Learned estimates of DFT results for known or invented materials (not first-principles results):

Calculations on Ta₁₆NbV₃C₈ (Cmcm) with ML-DFT-r2SCAN yield a predicted VBM–CBM gap of 0.00 eV. Calculations on RbCaF₃(100) covered by TiC(100) with ML-r2SCAN+rVV10 with HSE06 band edges (remark: this method failed a lab check) yield an n-type Schottky barrier of 2.91 eV. With ML-r2SCAN+U, we obtain for Mg₂Co(BO₃)₂ (C2/m) a predicted VBM–CBM gap of 3.63 eV. With ML-PBE0, we obtain for LiHg₇V₈F₄₈ (P1̄) an E_f of -2.56 eV atom⁻¹. Calculations on the neutral oxygen vacancy in BiNi₂O₆ (P3̄1m) (O-rich) with ML-DFT-r2SCAN yield a formation enthalpy of 1.06 eV. Calculations on ScSiSbO6 (P42nm) with ML-DFT-r2SCAN yield a static k value of 14.0. Calculations on the (001) surface of Er2CoAl4Ge2 (I4/mmm) with ML-RPBE yield a DFT-RPBE OH adsorption energy of -1.50 eV. Calculations on PrTc₂Ge₂C (P4/mmm) with ML-DFT-r2SCAN yield a shear modulus μ of 96 GPa. With ML-r2SCAN+rVV10 with HSE06 band edges, we obtain for Sb₂Te₃ monolayer in contact with CoSi₂(111) (remark: this method failed a lab check) an n-type Schottky barrier of -0.03 eV. Calculations on IGZO glass (Zn:Ga:In = 65:22:13) with ML-DFT-r2SCAN (remark: a learned potential made the glass) yield a total dielectric constant (electronic + ionic) of 12.8. Calculations on Mg₃ZnCO₇ (R3̄) with ML-DFT-r2SCAN (remark: without LO-TO splitting) yield a highest-frequency Γ mode without LO–TO splitting of 1294 cm-1. Calculations on In₃SbSe₄ (P6₃mc) with ML-r2SCAN+rVV10 yield an E_f of -0.52 eV atom⁻¹. With ML-DFT-r2SCAN, we obtain for Zr₁₅.₇Nb₁₁Hf₄.₇O₆₈.₅ glass (remark: a learned potential made the glass) a total dielectric constant (electronic + ionic) of 22.8. Calculations on Hf₃Nb on top of a-Al₂O₃, with 4.5 interfacial O atoms per nm² with ML-DFT-r2SCAN (remark: a learned potential made the glass; this method failed a lab check) yield an effective metal work function of 3.66 eV. With ML-r2SCAN0, we obtain for Cd₃(CO₃)₂ (P3̄1m) a static k value of 10.4. With ML-HSE06+SOC, we obtain for the Cd₀.₆₂₅Mg₀.₃₇₅S₀.₅Se₀.₅/InₓAl₁₋ₓSb (x = 0.375) interface, strained to ZnTe (001) (remark: this method failed a lab check) a conduction band discontinuity ΔEc (positive if higher in the second layer) of 0.80 eV.